These calculated values have been blurred a little, so none is exact.

What does approximate HSE06 + spin-orbit coupling give for the electron SBH shift of a-Ti0.50(Si,Ge)0.50/Si0.5Ge0.5 contact sample #11 with As_Ge at film site #3 (1 Ti + 3 Ge coordination)? about -0.12 eV.
In the approximate r2SCAN description of Ge on Si's site next to Mg on Si's site in β-Si3N4 (P63/m) (remark: Ge_Si–Mg_Si(-2) is lower with its parts further apart; Ge_Si–Mg_Si(-4) has rearranged away from the named sites; some electrons of Ge_Si–Mg_Si(-4) may be the host's own; Ge_Si–Mg_Si(-4) may not be converged), the (4-/2-) charge transition level above the VBM is 4.7 eV.
If you need the (2-/-) charge transition level above the VBM for a defect pair of Ca replacing Ga and Zn replacing Ga (Ca_Ga–Zn_Ga) in β-Ga2O3, approximate HSE06 gives 1.39 eV.
Going by approximate r2SCAN, the interfacial segregation energy relative to bulk Al0.5Ga0.5As for substitutional Sc on the Al or Ga site at the Al0.5Ga0.5As/GaAs(001) heterointerface (0.78×10¹⁴ atoms/cm²) should be about 0.03 eV.
The approximate HSE06 prediction for the complex binding energy (Fermi level at the valence band maximum, positive means attraction) of a defect pair of Mg replacing Al and Sr replacing La (Mg_Al–Sr_La) in rhombohedral LaAlO3 (R-3c) (remark: the host may rearrange around Mg_Al–Sr_La(+2)) is 0.1 eV.
With exchange and correlation described by approximate r2SCAN, the E_seg,min for Ag alloyed with Ge (T = 700 K) is about -0.31 eV.
In approximate r2SCAN, the work per unit area to separate the interface without relaxation associated with Zr3In on amorphous Al2O3 (remark: a learned potential made the glass) is 1.92 J m-2.
Our approximate HSE06 + spin-orbit coupling estimate of the E_c(Si) - E_c(Si0.875Ge0.125) for the SiGe (Ge content 12.5%)/Si heterojunction on Si(001) is 0.21 eV.
Approximate dielectric-dependent hybrid + spin-orbit coupling | β-In0.25Ga1.75O3/β-Al0.5In0.25Ga1.25O3 on β-Ga2O3(001) | E_c(β-Al0.5In0.25Ga1.25O3) - E_c(β-In0.25Ga1.75O3) | 0.5 eV
For a system consisting of a defect pair of antisite B on the N sublattice and O replacing N (B_N–O_N) in hexagonal BN, the approximate HSE06 complex binding energy (neutral pair from neutral constituents, positive means attraction) is 3.03 eV.
Based on approximate HSE06, the max. E_TS over solute jumps for vacancy-mediated Li diffusion on the Zn sublattice in zinc oxide ZnO (q=-3) (remark: The guest and the vacancy have formal charges of one sign, so they may repel, and be kept together only by the definition) is estimated at about 1.20 eV.
Next is As for Si in plane 2 (site 4, with 1 Ni, 2 Ge and 2 Si as neighbours) at a contact of amorphous Ni0.50(Si,Ge)0.50 on Si0.5Ge0.5, sample 4, where approximate r2SCAN (Ansatz, on VASP's structure) puts the dopant segregation energy referenced to the bulk at -1.2 eV.
What does approximate PBE0 give for the (-/0) charge transition level above the VBM of B on Mg's site next to a vacancy of O in MgO (Fm-3m) (remark: B_Mg–v_O can rearrange into a lower defect)? 6.5 eV.
Method: approximate HSE06; property: E_c(Al0.5Ga0.5As) - E_c(GaAs); structure: the interface of Al0.5Ga0.5As on GaAs(001); value: about 0.31 eV.
If you need the segregation energy normalized by the number of defects for a Σ11(113) grain boundary in Cu with C in hole 1, in a 2-fold cell, approximate r2SCAN (VASP, on a learned potential's structure, coarse mesh) gives -0.88 eV.
In the case of the AlGaAs (Al content 93.75%)/In0.375Ga0.625As0.3125P0.6875 heterojunction on GaAs(001), the E_c(In0.375Ga0.625As0.3125P0.6875) - E_c(Al0.9375Ga0.0625As) from approximate HSE06 + spin-orbit coupling is about -0.05 eV.
